ML-r²SCAN gives Er2Pd3Si (R-3m) a resistivity at 300 K of 23.3 μΩ cm.
ML-r²SCAN predicts that the (10-10) surface of Ba3InI2N9 (P63/mmc) (from the bulk band edges) has an ionization potential of 4.09 eV.